Machine-learning estimates, not calculations

According to ML-r2SCAN+rVV10, a film of Im3̄m Na(110) on P4₁32 Ta₃Al₂C(100) has a W_sep of 1.51 J m-2.
At the ML-r2SCAN+rVV10 level, a film of Fd3̄m Ge(110) on I4₁/a HfGeO₄(001) shows a W_sep of 0.53 J m-2.
At the ML-r2SCAN+rVV10 level, a film of P6₃/mmc Ta₄AlC₃(0001) on Fd3̄m LaRh₂(110) shows a W_sep of 4.38 J m-2.
At the ML-r2SCAN+rVV10 level, a film of Immm V₃B₄(112) on Im3̄m Li(100) shows a W_sep of 2.09 J m-2.
At the ML-r2SCAN+rVV10 level, P-6m2 WN(10-10) on Fm-3m PbTe(100) (remark: this method failed a lab check: work of separation) shows a W_sep of 0.52 J m-2.
According to ML-r2SCAN+rVV10, a film of Cmcm ScGe(111) on Pnma MoO₃(100) (remark: this method failed a lab check: work of separation) has a W_sep of 1.7 J m-2.
According to ML-r2SCAN+rVV10, TaB(111) (CrB type) with an Al₃Sc(111) overlayer (remark: this method has passed no lab check, and failed one on pairs that react) has a W_sep of 3.29 J m-2.
According to ML-r2SCAN+rVV10, a film of P4/nmm TaMoN(001) on Fm3̄m PbS(111) (remark: this method failed a lab check: work of separation) has a W_sep of 0.59 J m-2.